ML-r²SCAN predicts that CoSi on amorphous ZrO2 with 4.5 O/nm² between them (remark: a learned potential made the glass; this method failed a lab check) has a Φm,eff of 4.36 eV.

ML-r²SCAN gives the a-SiO2–RhHf interface (remark: a learned potential made the glass; this method failed a lab check) a Φm,eff of 3.89 eV.

ML-r²SCAN predicts that the a-HfSiO4–Ni3Hf interface (remark: a learned potential made the glass; this method failed a lab check) has a Φm,eff of 4.24 eV.

ML-r²SCAN gives the a-Al2O3–RuW interface (remark: a learned potential made the glass; this method failed a lab check) a Φm,eff of 4.25 eV.

ML-r²SCAN predicts that crystalline YRh on amorphous HfO2 (remark: a learned potential made the glass; this method failed a lab check) has a Φm,eff of 3.54 eV.

ML-r²SCAN predicts that the a-Al2O3–crystalline Ti3RhN4 interface (remark: a learned potential made the glass; this method failed a lab check) has a Φm,eff of 3.64 eV.

ML-r²SCAN predicts that Ga3Zn on amorphous Al2O3 (remark: a learned potential made the glass; this method failed a lab check) has a Φm,eff of 3.88 eV.

ML-r²SCAN gives Ir3Pt on amorphous Al2O3 (remark: a learned potential made the glass; this method failed a lab check) a Φm,eff of 5.16 eV.

ML-r²SCAN gives the a-Al2O3–Ru3Mg interface (remark: a learned potential made the glass; this method failed a lab check) a Φm,eff of 3.60 eV.

ML-r²SCAN predicts that the a-ZrO2–In3Ti interface (remark: a learned potential made the glass; this method failed a lab check) has a Φm,eff of 3.93 eV.

ML-r²SCAN predicts that the a-SiO2–largely disordered IrPb interface (remark: a learned potential made the glass; this method failed a lab check) has a Φm,eff of 3.83 eV.

ML-r²SCAN predicts that the a-ZrO2–Mg3La interface, interfacial oxygen 2 nm⁻² (remark: a learned potential made the glass; this method failed a lab check) has a Φm,eff of 3.48 eV.

ML-r²SCAN gives the a-ZrO2–crystalline NbAlN2 interface (remark: a learned potential made the glass; this method failed a lab check) a Φm,eff of 3.84 eV.

ML-r²SCAN gives crystalline Nb3Tc on amorphous Al2O3 (remark: a learned potential made the glass; this method failed a lab check) a Φm,eff of 4.07 eV.

ML-r²SCAN predicts that largely disordered Mo3Al on amorphous Al2O3 with 7 O/nm² between them (remark: a learned potential made the glass; this method failed a lab check) has a Φm,eff of 4.68 eV.

ML-r²SCAN predicts that the a-ZrO2–AgSn interface (remark: a learned potential made the glass; this method failed a lab check) has a Φm,eff of 4.21 eV.

ML-r²SCAN predicts that the a-ZrO2–Zr3Pt interface (remark: a learned potential made the glass; this method failed a lab check) has a Φm,eff of 3.68 eV.

ML-r²SCAN gives largely disordered PbRu on amorphous ZrO2 (remark: a learned potential made the glass; this method failed a lab check) a Φm,eff of 4.19 eV.

ML-r²SCAN predicts that the a-HfO2–Ir3Zr interface (remark: a learned potential made the glass; this method failed a lab check) has a Φm,eff of 4.28 eV.

ML-r²SCAN gives the a-ZrO2–Al3Ca interface, interfacial oxygen 4.5 nm⁻² (remark: a learned potential made the glass; this method failed a lab check) a Φm,eff of 3.55 eV.

ML-r²SCAN predicts that Ni3Be on amorphous Al2O3 (remark: a learned potential made the glass; this method failed a lab check) has a Φm,eff of 4.46 eV.

ML-r²SCAN predicts that CoW on amorphous SiO2 (remark: a learned potential made the glass; this method failed a lab check) has a Φm,eff of 4.30 eV.

ML-r²SCAN gives the a-HfO2–crystalline Pd3Ir interface (remark: a learned potential made the glass; this method failed a lab check) a Φm,eff of 5.08 eV.

ML-r²SCAN gives the a-Al2O3–crystalline CrTa interface (remark: a learned potential made the glass; this method failed a lab check) a Φm,eff of 3.98 eV.